| crystal | symmetry | system | method | remark | result |
|---|---|---|---|---|---|
| Ba0.5Ca0.5HfO3/K0.5Ag0.5Ta0.5Nb0.5O3 on LSAT(001) | - | - | an ML model of a dielectric-dependent hybrid with spin–orbit coupling | this method failed a lab check | conduction band offset ΔEc (positive if lower in the first layer) -2.4 eV |
| c-BN(110) covered by FeSn | - | - | ML-r2SCAN with HSE06 band edges | this method failed a lab check | Schottky barrier Φn 2.7 eV |
| Tl(0001) on AlF3(10−10) (rhombohedral trifluoride structure) | - | - | ML-r2SCAN+rVV10 with HSE06 band edges | - | Schottky barrier Φn 1.5 eV |
| AgBa6N8P3Ti | #190 | - | ML-r2SCAN+rVV10 | - | E_f -1.1 eV atom⁻¹ |
| O2Zr3 | #127 | (201) facet | ML-r²SCAN | - | vacuum work function 3.3 eV |
| Mg5O2S4Se4Zn5 | #1 | - | ML-HSE | - | estimated band gap Eg 3.1 eV |
| HfO2–Nb3Be interface | - | - | ML-r²SCAN | a learned potential made the glass; this method failed a lab check | gate electrode EWF 3.7 eV |
| BaGaBi2 | I4/mmm | (100) surface | ML-r2SCAN+rVV10 | - | specific surface energy 0.5 J/m^2 |
| Be3SiZr2 | #53 | - | ML-r²SCAN | - | estimated band gap Eg 0.0 eV |
| LiHf2S4 | Cm | - | ML-r²SCAN | - | elastic shear modulus 31 GPa |
| ZrO2(101) [P42/nmc]/BeS(111)B [F-43m] heterointerface | - | - | ML-r2SCAN+rVV10 with HSE06 band edges | - | valence band offset ΔEv (positive if lower in the substrate) -2.0 eV |
| Cd4I3Br | Cm | - | ML-HSE | - | estimated band gap Eg 2.0 eV |
| non-crystalline silicon-tellurium-selenium (22 at.% Si, 30 at.% Te and 48 at.% Se) | - | - | an ML model of a learned potential | - | mass density ρm 3.9 g/cm^3 |
| Si2V3 | #127 | - | ML-r²SCAN | - | direction-averaged coefficient of linear thermal expansion (CLTE) at 300 K 8 ×10⁻⁶ K⁻¹ |
| CrO3 | #62 | (100) facet, from the bulk band edges | ML-r2SCAN+rVV10 | - | ionisation energy 8.9 eV |
| Ga in Cu at 800 K | - | - | ML-r²SCAN | - | segregation free energy at grain boundaries (ΔF_seg) -0.2 eV |
| amorphous Ge0.6Si0.4O2 on monolayer WSe2 | - | - | ML-r2SCAN with hybrid band edges | a learned potential made the glass; this method failed a lab check | conduction band offset ΔEc (positive if lower in the semiconductor) 0.7 eV |
| Pb(001) deposited on Y2Si2O7(110) (thortveitite type) | - | - | ML-r2SCAN+rVV10 with HSE06 band edges | - | Schottky barrier Φn 2.6 eV |
| ordered CaI0.25Br0.75 | #18 | - | ML-r²SCAN | - | CBM effective mass 0.8 m0 |
| C4H6AgN3 | #122 | missing nitrogen atom | ML-r2SCAN+rVV10 with HSE06 band edges | further charges may be stable | charge-state transition level (+1/0) referenced to the VBM 1.0 eV |
| SrY8Si9 | Cmcm | - | ML-r²SCAN | - | elastic shear modulus 62 GPa |
| non-crystalline silicon-arsenic-tellurium-sulfur (14 at.% Si, 19 at.% As, 43 at.% Te and 24 at.% S) | - | - | ML-r2SCAN+D3 | a learned potential made the glass | energy of formation (E_form) -0.1 eV atom⁻¹ |
| non-crystalline Zr-Ta-La-O (cation ratio Zr:Ta:La = 45:45:10) | - | - | ML-r2SCAN with HSE06's shift | a learned potential made the glass; this method failed a lab check | estimated Tauc optical gap 4.9 eV |
| SrTiO3/AgTaO3 on KTa0.25Nb0.75O3(001) | - | - | an ML model of a dielectric-dependent hybrid with spin–orbit coupling | this method failed a lab check | conduction band offset ΔEc (positive if lower in the first layer) 0.2 eV |
| Si(100) covered by HfNi2Si2, with S segregation | - | - | ML-r²SCAN | - | specific interfacial energy 1.1 J/m^2 |
| LiZnN(110) [F-43m]/GaS(0001) [P63/mmc] heterointerface | - | - | ML-r2SCAN+rVV10 with HSE06 band edges | - | valence band offset ΔEv (positive if lower in the substrate) 1.7 eV |
| MgNa3V4O12 | Pm | - | ML-r2SCAN+U+rVV10 | - | estimated band gap Eg 1.1 eV |
| Cs3IO4Te | #156 | - | ML-HSE | - | estimated band gap Eg 4.4 eV |
| Ti5Co16Ni15Ir4 | P4/mmm | (100) surface | ML-RPBE | - | adsorption energy of atomic hydrogen at the GGA-RPBE level -0.6 eV |
| BaSO4 | C2 | - | ML-r²SCAN | - | effective hole mass 6 m0 |
| SrLaInS4 | P21 | - | ML-r²SCAN | without LO-TO splitting | highest phonon wavenumber at q = 0 (without LO–TO splitting) 352 cm⁻¹ |
| Ni(001) deposited on KBr(001) (rock salt type) | - | - | ML-r2SCAN+rVV10 | this method failed a lab check | W_sep 0.6 J/m^2 |